## CaRu2Pd2C (space group P4/mmm)
ML-r²SCAN results
solar absorptance of an opaque sample: 40.1 %

## Y3ZrMn3Ag4Sb2 (space group P-1)
ML-r²SCAN results
solar absorptance of an opaque sample: 48.1 %